These calculated values have been blurred a little, so none is exact

[approximate HSE06] α-Al2O3, Mn(i) carrying total charge +3, unpaired electrons: 2 (remark: If the spin changes on the way, to 4 unpaired electrons, the barrier in r2SCAN could be as low as 2.45 eV; In HSE06 the form with 4 unpaired electrons is 0.11 eV lower, and its own barrier is 2.27 eV): hopping barrier for long-range diffusion (in all three dimensions) = 4.09 eV
[approximate HSE06] diamond cubic Si (Fd-3m), first-neighbour pair formed by Pt on the Si sublattice and As substituting for Si: association energy for As_Si(+1) + Pt_Si(0) → As_Si–Pt_Si(+1) = 0.39 eV
[approximate HSE06] monoclinic ZrO2, 1NN complex of one Mg atom in place of a host Zr atom with an interstitial F atom (remark: Mg_Zr–F_i can rearrange into a lower defect; F_i can rearrange into a lower defect): energy released by the reaction Mg_Zr(-2) + F_i(-1) → Mg_Zr–F_i(-3) = 0.11 eV
[approximate HSE06] germanium, Ga_Ge-Li_i complex: binding energy in the neutral charge state = 1.12 eV
[approximate HSE06] wurtzite ZnO, Ag interstitial in charge state +1: hopping barrier for long-range diffusion (within the (0 0 1) plane) = 0.02 eV
[approximate r2SCAN] HfSiO4, Zr in interstitial configuration with charge +2, zircon-type: migration barrier (along [0 0 1]) = 0.65 eV
[approximate HSE06] cubic Y2O3 (Ia-3), Si at an Y site beside Al in place of one Y atom: binding energy associated with Al_Y(0) + Si_Y(-1) → Al_Y–Si_Y(-1) = -0.13 eV
[approximate HSE06] Hf0.5Zr0.5O2 in hafnia's polar orthorhombic form, with Hf and Zr in alternate (001) planes, 1NN complex of substitutional Al on the Hf site with W occupying one Hf site: energy of the +2/+1 transition above the valence band top = 0.68 eV
[approximate HSE06] litharge-type SnO, Ga replacing a Sn atom next to a Ga atom occupying a Sn site: (0/-2) level measured from the valence band maximum = 0.25 eV
[approximate r2SCAN] hcp Ti, Pt on the Ti site paired with a Ti vacancy: rate-limiting migration barrier (within the (0 0 1) plane) = 0.72 eV
[approximate HSE06] zinc-blende GaSb (F-43m), one H atom in an interstitial position with the Ga monovacancy as its nearest neighbour: association energy for v_Ga(-2) + H_i(+1) → v_Ga–H_i(-1) = 1.98 eV
[approximate HSE06] fluorite CaF2, V_F-V_F complex: +2/+1 thermodynamic level (from VBM) = 6.35 eV
[approximate HSE06] zinc-blende SiGe, B on Si's site next to C on Si's site, an ordered alloy (remark: B_Si–C_Si(-1) can rearrange into a lower defect; B_Si(-1) can rearrange into a lower defect; C_Si(0) can rearrange into a lower defect): fixed-charge binding energy (q = -1) = -0.24 eV
[approximate HSE06] HfO2 (P21/c), Mn_i with charge +2, monoclinic, unpaired electrons: 3 (remark: If the spin changes on the way, to 5 unpaired electrons, the barrier in r2SCAN could be as low as 2.97 eV; If the spin changes on the way, to 5 unpaired electrons, the barrier in HSE06 could be as low as 2.69 eV): migration barrier (along [1 0 1]) = 3.25 eV
[approximate HSE06] α-quartz GeO2, Hf on Ge's site next to Y on Ge's site (remark: Hf_Ge–Y_Ge(0) is lower with its parts further apart; the host may rearrange around Hf_Ge–Y_Ge(+1); a lower state of Hf_Ge–Y_Ge(+1) may be missing): +1/0 thermodynamic level (from VBM) = 1.82 eV
[approximate HSE06] ZrSiO4 (I41/amd), N on the O sublattice and the F-on-O substitution on neighbouring sites (remark: F_O–N_O(+5) may not be converged; the host may rearrange around F_O–N_O(+5)): E(+5/+2) − E_VBM = 0.63 eV
[approximate HSE06] 4H-SiC, nearest-neighbour configuration of P occupying one Si site and the P-on-Si substitution: binding energy associated with P_Si(+1) + P_Si(+1) + e⁻ → P_Si–P_Si(+1) = -0.27 eV
[approximate HSE06] zinc-blende BN, V_B-H_i pair: 0/-1 level relative to the VBM = 2.26 eV
[approximate HSE06] β-Si3N4, empty Si lattice site directly beside C occupying one Si site (remark: C_Si–v_Si can rearrange into a lower defect; v_Si can rearrange into a lower defect): energy gain upon C_Si(0) + v_Si(0) → C_Si–v_Si(0) = 3.02 eV
[approximate HSE06] Si2N2O (Cmc21), nearest-neighbour configuration of the N_O substitutional defect and the N-on-O substitution: binding energy of the +2 complex = 2.41 eV
[approximate HSE06] wurtzite GaN, C on Ga's site next to Zn on Ga's site: location of ε(+1/0) above the valence band edge = 0.68 eV
[approximate HSE06] wurtzite BeO (P63mc), first-neighbour pair formed by the B-on-Be substitution and the Be monovacancy: -1/-3 thermodynamic level (from VBM) = 8.27 eV
[approximate HSE06] low quartz (SiO2), substitutional Ge on the Si sublattice next to an extra, interstitial Cu atom: fixed-charge binding energy (q = +1) = 0.09 eV
[approximate r2SCAN] TiO2 (P42/mnm), Si_Ti with a neighbouring V_Ti [-4], rutile: migration energy (in all three dimensions) = 1.58 eV